Machine-learning estimates for materials that may not exist

When CoAuTe4 (P2/m, no. 10) is calculated with ML-r2SCAN, the average sound velocity is 2.10 km/s.

When ZnZr8C4 (I4/m) is calculated with ML-r2SCAN, the average sound velocity is 3.50 km/s.